MgRuAuSn (space group F-43m) | ML-r²SCAN (remark: probably metallic, and in good metals electrons carry most of the heat) | minimum lattice thermal conductivity 0.68 W/(m K)
triclinic C4H10SrN2O5 (space group No. 2) | ML-r2SCAN+rVV10 | minimum lattice thermal conductivity 1.2 W/(m K)
Cs2Au3Bi4 (space group Fmmm) | ML-r²SCAN (remark: probably metallic, and in good metals electrons carry most of the heat) | minimum lattice thermal conductivity 0.20 W/(m K)
Ba3MgRhO6 (space group R-3c) | ML-r²SCAN | minimum lattice thermal conductivity 1.0 W/(m K)
LaFeTiTe (space group P4/nmm) | ML-r²SCAN (remark: probably metallic, and in good metals electrons carry most of the heat) | minimum lattice thermal conductivity 0.58 W/(m K)
CaC2O5 (space group Pbam) | ML-r²SCAN | minimum lattice thermal conductivity 1.4 W/(m K)
triclinic Mg2O8Sb2Sr (space group No. 2) | ML-r2SCAN+U | minimum lattice thermal conductivity 1.0 W/(m K)
tetragonal Al5Ni4Pt (space group No. 123) | ML-r²SCAN (remark: probably metallic, and in good metals electrons carry most of the heat) | minimum lattice thermal conductivity 1.3 W/(m K)